Neural-network predictions for materials that may not exist:

ML-r2SCAN+rVV10 with HSE06 band edges predicts that the GeTe(111) (Fm-3m)/SrCl2(111) (Fm-3m) heterojunction has a conduction offset (film less substrate) of -2.68 eV. ML-r2SCAN+rVV10 with HSE06 band edges predicts that the Zn3P2(001) (P42/nmc)/Si2N2O(010) (Cmc21) heterojunction has a conduction offset (film less substrate) of -3.11 eV. ML-r2SCAN+rVV10 with HSE06 band edges predicts that F-43m HoNiSb(110) on I4/m Ga2Te5(101) (remark: 4f levels left out) has a conduction offset (film less substrate) of -0.31 eV. ML-r2SCAN+rVV10 with HSE06 band edges gives Fm-3m CaF2(110) on I-42d AgAlS2(110) a conduction offset (film less substrate) of 1.90 eV. ML-r2SCAN+rVV10 with HSE06 band edges predicts that the CuGaO2(11-20) (R-3m)/InP(111)B (F-43m) heterojunction has a conduction offset (film less substrate) of 0.61 eV. ML-r2SCAN+rVV10 with HSE06 band edges predicts that the PrN(100) (Fm-3m)/SiO2(10-10) (P3221) heterojunction (remark: 4f levels left out) has a conduction offset (film less substrate) of -3.74 eV. ML-r2SCAN+rVV10 with HSE06 band edges gives the Pb2OClF(001) (Cmme)/BaSrTi2O6(100) (I4mm) [perovskite (110)] heterojunction a conduction offset (film less substrate) of 0.24 eV. ML-r2SCAN+rVV10 with HSE06 band edges gives Pnma LaFeO3(100) on P63mc CdS(10-10) a conduction offset (film less substrate) of 0.95 eV. ML-r2SCAN+rVV10 with HSE06 band edges gives Pnma SrZrO3(010) on C2/c Ba2ZnO3(001) a conduction offset (film less substrate) of 0.42 eV. ML-r2SCAN+rVV10 with HSE06 band edges predicts that the BAs(110) (F-43m)/Ca3SiO(100) (Pnma) heterojunction has a conduction offset (film less substrate) of 0.29 eV. ML-r2SCAN+rVV10 with HSE06 band edges predicts that the Cu2SiSe3(010) (Cc)/Ba2Bi2O5(100) (P21/c) heterojunction has a conduction offset (film less substrate) of 0.24 eV. ML-r2SCAN+rVV10 with HSE06 band edges gives F-43m BeTe(111)B on R-3m Sb2Te2Se(0001) a conduction offset (film less substrate) of 2.60 eV.